Estimates for ideal, clean interfaces

At the surrogate r2SCAN+rVV10 level, P4/mmm CuAu(101) on Pm-3m LaZn(110) shows a work of separation of 2.53 J/m².
According to surrogate r2SCAN+rVV10, I4/mcm Ta2Si(211) on Cmcm CrB(111) has a work of separation of 4.78 J/m².
At the surrogate r2SCAN+rVV10 level, Pm-3m potassium magnesium hydride (110)/I4mm BST50 (100) [perovskite (110)] shows a work of separation of 2.07 J/m².
At the surrogate r2SCAN+rVV10 level, Cmcm YSi(010) on Pm-3m PbTiO3(110) (remark: this method failed a lab check: work of separation) shows a work of separation of 1.99 J/m².
At the surrogate r2SCAN+rVV10 level, Pc Ag2ZnSiS4 (010)/I-42d copper indium sulfide (101) shows a work of separation of 0.62 J/m².
At the surrogate r2SCAN+rVV10 level, Fm-3m magnesium stannide (110)/P4_12_12 silica (100) shows a work of separation of 2.64 J/m².
At the surrogate r2SCAN+rVV10 level, Fd-3m germanium (110)/Fddd silver sulfate (011) shows a work of separation of 1.11 J/m².
According to surrogate r2SCAN+rVV10, P4/mmm platinum manganese (001)/I4/mcm potassium azide (112) (remark: this method failed a lab check: work of separation) has a work of separation of 0.51 J/m².